Properties predicted by machine learning for real and hypothetical materials (not first-principles results)

- interface between Cu3Au(111) and HfC(110): ML-r2SCAN+rVV10 (remark: this method failed a lab check) work of separation 3.44 J/m²
- (211)-oriented Ce1 Ga2 Tl2 surface (space group I4/mmm): ML-RPBE adsorption energy of H by RPBE 0.04 eV
- Cs2ZrTe3 (space group P42mc): ML-HSE06 estimated band gap 1.44 eV
- Sc2AlCd2AgS7 (space group P-421m), (111) surface: an ML model of the study of adsorption in HSE06 (starting from r2SCAN's structures) adsorption energy of H by HSE06 0.31 eV
- Hf3 In1 N5 (space group P-6m2): ML-r2SCAN estimated band gap 0.53 eV
- Ca5Ge6 (space group Cmmm), Ge migration by the vacancy mechanism, path: the easiest: ML-r2SCAN on a learned potential's paths migration barrier 0.83 eV
- a-NbHfOx (Nb:Hf = 56:44): ML-r2SCAN+rVV10 (remark: a learned potential made the glass) density 6.25 g/cm³
- Sn (space group Fd-3m), dilute Mn solute: ML-r2SCAN heat of solution from its element 1.18 eV